Neither calculated nor measured, every value below is a machine-learned model's estimate of what the named method would find. Some random noise has been added.

We report the ML-HSE06 defect-defect binding energy for N on the C sublattice and Sb at a site normally held by C side by side in 3C-SiC (remark: all defects neutral) as 1.7 eV.
If ML-HSE06 is used for the centre in zinc-blende CdTe resulting from the capture of one O atom in an interstitial position by a vacancy on the Te sublattice, the resulting association energy (energy released on pairing, with all species neutral) is 3.14 eV.
For a single B atom replacing Ga directly beside substitutional Cr on the Ga site in zinc-blende GaAs, the ML-HSE06 defect binding energy (pair and separate parts all uncharged, positive means bound) is 0.12 eV.
The ML-HSE06 value of the pairing energy (isolated neutral defects minus neutral pair, positive if bound) for a pair of adjacent defects in wurtzite AlN comprising Si occupying one Al site and Re substituting for Al is 0.5 eV.
